Machine-learning estimates, not calculations

We ran ML-HSE06 hybrid DFT on a Ca–Nb defect pair (Ca_Al–Nb_Al) in wurtzite AlN (space group P63mc) (remark: shallow levels aren't counted) and found that its (0/-1) level relative to the valence band maximum is 4.41 eV. When Sc on Ga's site next to interstitial H in zinc-blende GaAs (space group F-43m) is calculated with ML-predicted HSE06 hybrid DFT, the E_bind (Fermi energy at the valence band edge, > 0 is attractive) is 0.25 eV. When Zn on Si's site next to interstitial Cl in diamond cubic Si (space group Fd-3m) is calculated with estimated HSE06 hybrid DFT, the E_bind (Fermi energy at mid-gap, > 0 is attractive) is 1.45 eV. When Pt hopping between interstitial positions in rock-salt MgO (charge state +2) is calculated with ML-predicted HSE06 hybrid DFT, the migration barrier is 1.08 eV. We ran estimated r2SCAN meta-GGA on C-vacancy-assisted migration of C-site Ba in 3C-SiC (charge state +2) and found that its migration barrier is 5.89 eV. When a Sb–C defect pair (Sb_Y–C_i) in cubic Y2O3 (space group Ia-3) is calculated with estimated HSE06 hybrid DFT, the E_bind (neutral pair from neutral constituents, > 0 is attractive) is 1.6 eV. When a Ta–Cu defect pair (Ta_Zn–Cu_i) in sphalerite (ZnS) is calculated with ML-estimated HSE06 hybrid DFT, the E_bind ((Ta_Zn-Cu_i)^• formed from Ta_Zn^× + Cu_i^•, > 0 is attractive) is 0.47 eV. We ran ML-predicted HSE06 hybrid DFT on vanadium hopping between interstitial positions in zinc-blende CdTe (charge state 0) and found that its migration barrier is 0.75 eV.